Q: What does ML-r2SCAN meta-GGA give for a neutral Y vacancy in YAuAl (space group Pnma) (Y-rich)?
A: The defect formation energy is 3.2 eV.

Q: What does ML-r²SCAN+rVV10 give for Va_S^{0} in Ge1 S1 Sc2 (space group I41/amd, tetragonal) (at the S-rich extreme)?
A: The defect formation energy is 5.0 eV.

Q: What does ML-r2SCAN meta-GGA give for Va_As^{0} in As8 Ga6 Pt1 Sr2 (space group Fddd, orthorhombic) (at the As-rich extreme)?
A: The defect formation energy is 1.7 eV.

Task: estimate the ML-r2SCAN meta-GGA result for Va_Ca^{0} in Ca6 O9 Sc2 (space group P-31m, trigonal) (at the Ca-rich extreme).
Answer: defect formation energy 8.6 eV

Q: What does ML-r²SCAN+rVV10 give for Va_Se^{0} in Au1 Se1 Ta1 (space group C2/m, monoclinic) (at the Se-rich extreme)?
A: The defect formation energy is 2.7 eV.

Q: What does ML-r2SCAN meta-GGA give for Va_Mo^{0} in Mo1 Rh7 (space group Fm-3m, cubic) (at the Mo-rich extreme)?
A: The defect formation energy is 2.1 eV.

Task: estimate the ML-r²SCAN+rVV10 result for Va_Cu^{0} in Cu1 K2 Nb1 Se4 (space group Fddd, orthorhombic) (at the Cu-rich extreme).
Answer: defect formation energy 1.5 eV

Task: estimate the ML-r2SCAN meta-GGA result for Va_Cu^{0} in Cu10 In1 La8 Ni4 Sr1 (space group C2/m, monoclinic) (at the Cu-rich extreme).
Answer: defect formation energy 0.4 eV

Task: estimate the ML-r2SCAN meta-GGA result for a neutral Sb vacancy in La3SbO6 (space group R-3) (Sb-rich).
Answer: defect formation energy 1.4 eV

Task: estimate the ML-r2SCAN meta-GGA result for Va_Zn^{0} in ordered ZnSe0.875S0.125 (space group F-43m, cubic) (at the Zn-rich extreme).
Answer: defect formation energy 3.7 eV

Task: estimate the ML-r2SCAN meta-GGA result for Va_As^{0} in As5 La6 Te1 (space group C2/m, monoclinic) (at the As-rich extreme).
Answer: defect formation energy 4.1 eV

Q: What does ML-r2SCAN meta-GGA give for Va_Nb^{0} in Ca7 N9 Nb1 Si2 (space group P21/m, monoclinic) (at the Nb-rich extreme)?
A: The defect formation energy is 8.6 eV.